Estimated by a model fitted to DFT

At the ML-predicted r2SCAN+rVV10 level, Ag₂SeO₄ (011) covered by ZnTe (110) shows a work of interfacial separation of 0.76 J/m^2.

According to ML-predicted r2SCAN+rVV10, cubic C (110) covered by Cs (110) (remark: this method failed a lab check: work of separation) has a work of interfacial separation of 1.13 J/m^2.

According to ML-predicted r2SCAN+rVV10, NbTe₄ (100) covered by MgPd (110) has a work of interfacial separation of 1.18 J/m^2.

At the ML-predicted r2SCAN+rVV10 level, P6/mmm YGa2(0001) on Pnna GeAsSe(001) (remark: this method failed a lab check: work of separation) shows a work of interfacial separation of 2.42 J/m^2.

According to ML-predicted r2SCAN+rVV10, P-4m2 Ga2AsP(100) [zincblende (110)] on F-43m ScAuSn(110) has a work of interfacial separation of 1.5 J/m^2.

At the ML-predicted r2SCAN+rVV10 level, ZnIn₂Se₄ (001) covered by LaS (100) (remark: this method failed a lab check: work of separation) shows a work of interfacial separation of 1.69 J/m^2.

According to ML-predicted r2SCAN+rVV10, Sr(111) on Si-ended Ti3SiC2(0001) (312 MAX structure) (remark: this method has passed no lab check, and failed one on pairs that react) has a work of separation (WoS) of 2.26 J/m^2.

According to ML-predicted r2SCAN+rVV10, MgPdF₆ (0001) covered by FeSe₂ (001) has a work of interfacial separation of 1.46 J/m^2.

According to ML-predicted r2SCAN+rVV10, P21/c LaTaO4(001) on Fm-3m Na2Se(110) has a work of interfacial separation of 0.63 J/m^2.

According to ML-predicted r2SCAN+rVV10, Cr₃C (011) covered by Y₂BiO₂ (001) has a work of interfacial separation of 2.77 J/m^2.

At the ML-predicted r2SCAN+rVV10 level, the Li (110)/HfN (110) (rock salt type) interface (remark: this method has passed no lab check, and failed one on pairs that react) shows a work of separation (WoS) of 2.42 J/m^2.

At the ML-predicted r2SCAN+rVV10 level, ZrB₁₂ (100) covered by LaCd (100) shows a work of interfacial separation of 3.34 J/m^2.